cubic GdPd3 [Pm-3m]
functional: ML-DFT (r2SCAN)
B0: 136 GPa

Al2Ti2O7 [P21], (11-1) surface
functional: ML-DFT (r2SCAN)
ionization potential (IP): 7.45 eV

NdGa2(10-12)/Na4OI2(001)
functional: ML-r²SCAN+rVV10 with HSE06 band edges
remark: this method failed a lab check; 4f levels left out
φBn: 0.73 eV

interface between BaZr and a-HfSiO4
functional: ML-DFT (r2SCAN)
remark: a learned potential made the glass; this method failed a lab check
metal gate effective work function: 3.61 eV

orthorhombic zinc tin phosphide [Pna21], antisite Sn on the P sublattice, in the growth regime where the defect forms most readily
functional: ML-r²SCAN with HSE06 band edges
remark: further charges may be stable
energy of defect formation with the Fermi level at the gap centre: 1.39 eV

monoclinic RbSc3O5 [C2/m]
functional: ML-r²SCAN+rVV10
formation energy from the elements: -3.50 eV atom⁻¹

orthorhombic Ag6Au5Sn [Immm]
functional: ML-DFT (r2SCAN)
formation energy from the elements: -0.04 eV atom⁻¹

monoclinic KBi3Te4 [C2/m]
functional: ML-r²SCAN+rVV10
formation energy from the elements: -0.42 eV atom⁻¹

ZnO/In0.125Al0.5Ga0.375N heterojunction, pseudomorphic on ZnO(0001)
functional: ML-HSE06 with spin–orbit coupling
remark: this method failed a lab check
barrier height for holes going from the first layer to the second layer: 0.24 eV

interface between Sc3Mn and a-Al2O3
functional: ML-DFT (r2SCAN)
remark: a learned potential made the glass
work of separation with slabs frozen at the interface geometry: 4.02 J/m^2

Ir(001)/AlPO4(10−12) (berlinite structure)
functional: ML-r²SCAN+rVV10 with HSE06 band edges
φBn: 3.45 eV

orthorhombic LaScC2 [Imma], neutral C-site vacancy, at the C-rich extreme
functional: ML-DFT (r2SCAN)
formation energy: 1.33 eV